Machine-learning estimates, not calculations

Formula  Method  Remark  Interface separation energy [J m-2]
Li2O (111)/Na2O (111) stack  surrogate r²SCAN+rVV10  -  0.65
YAg (100)/cubic CuI (100) stack  surrogate r²SCAN+rVV10  this method failed a lab check: work of separation  1.54